Learned estimates of DFT results for real and hypothetical materials (not simulated directly)

With ML-r²SCAN+rVV10 with HSE06 band edges, we obtain for the Tl(0001)–PbI₂ monolayer interface (remark: this method failed a lab check) a Schottky barrier height for electrons of -0.43 eV.

Calculations on the AuAl₂(111)–PtS₂ monolayer interface with ML-r²SCAN+rVV10 with HSE06 band edges (remark: this method failed a lab check) yield a Schottky barrier height for electrons of 1.02 eV.

With ML-r²SCAN+rVV10 with HSE06 band edges, we obtain for the TaN(100)–SnO monolayer interface (remark: this method failed a lab check) a Schottky barrier height for electrons of 1.52 eV.

Calculations on the As(0001)–Sb₂Te₃ monolayer interface with ML-r²SCAN+rVV10 with HSE06 band edges (remark: this method failed a lab check) yield a Schottky barrier height for electrons of -0.11 eV.

With ML-r²SCAN+rVV10 with HSE06 band edges, we obtain for monolayer MoSSe (Se side down) on Sc(0001) (remark: this method failed a lab check) a Schottky barrier height for electrons of 0.68 eV.

With ML-r²SCAN+rVV10 with HSE06 band edges, we obtain for the ZrTe₂–ZrSe₂ monolayer interface (remark: this method failed a lab check) a Schottky barrier height for electrons of 0.26 eV.

With ML-r²SCAN+rVV10 with HSE06 band edges, we obtain for the PdTe₂–ZrNCl monolayer interface (remark: this method failed a lab check) a Schottky barrier height for electrons of 0.28 eV.

Calculations on monolayer WSSe (Se side down) on Rh(111) with ML-r²SCAN+rVV10 with HSE06 band edges (remark: this method failed a lab check) yield a Schottky barrier height for electrons of 1.14 eV.